# Learned estimates of DFT results for possibly hypothetical materials (not simulated directly)

ML-r2SCAN run on Mg3SnO (Pm-3m), (111) surface finished: γ_surf = 0.8 J/m²
ML-r2SCAN+rVV10 run on manganese diselenide(001) (Cmce) finished: γ_surf = 0.2 J/m²